Rough figures, taken from calculations and perturbed at random

According to approximate DFT-HSE06, Ti on Hf's site next to Zr on Hf's site in HfO2 [Pca21] has a complex binding energy (positive means attraction) for (Ti(Hf)-Zr(Hf))^{2-} from Ti(Hf)^{2-} + Zr(Hf)^{0} of 0.09 eV.